Estimates for ideal, clean interfaces

crystal	theory	remark	ideal work of separation [J/m^2]
Fe3Al (110)/ZnSnP2 (110)	estimated r²SCAN+rVV10	this method failed a lab check: work of separation	2.5
Imm2 Cu2GeTe3(010) on Fd-3m Gd2Ti2O7(110)	estimated r²SCAN+rVV10	this method failed a lab check: work of separation	0.4
hexagonal La (0001)/ScGe2 (001)	estimated r²SCAN+rVV10	-	2.6
P63/mmc Tc(10-10) on Pnma CaTiO3(010)	estimated r²SCAN+rVV10	this method failed a lab check: work of separation	2
VIr3 (100)/ZrB12 (111)	estimated r²SCAN+rVV10	-	6.2
NbC (100)/CoGa3 (001)	estimated r²SCAN+rVV10	-	2.2
Cr3C (011)/NbAs (103)	estimated r²SCAN+rVV10	-	3.6
IrO2 (100)/Pd3S (001)	estimated r²SCAN+rVV10	-	2.2